Estimates, from a fitted model

For each compound: ML-estimated compression modulus [GPa]; ML-estimated energy of formation [eV per atom]
Cu3HgS4, 79, -0.25
Rb2CuWI2Br6, 13, -1.0
CsPO3 (Pbcm), 23, -2.6
Na9ReAg4S10, 29, -0.9
Ca3ZrZn6F22, 78, -3.3